Estimates for ideal, clean interfaces

cubic Nb3Sn(111)/cubic Cs2PbCl6(111) interface by ML-estimated r2SCAN+rVV10 (remark: this method failed a lab check: work of separation) => ideal work of separation 2.2 J m-2